# Output of a DFT surrogate for possibly hypothetical materials (not first-principles results)

Formula, Symmetry, Theory, ΔHf [eV/atom]
SiAs2O7, Fdd2, ML-r2SCAN, -1.70
In2OsO5, P-3c1, ML-r2SCAN, -1.40
Ca8SiGe10B3, P4/mmm, ML-r2SCAN, -0.44
AgAuGa2O4, P-6m2, ML-r2SCAN, -1.36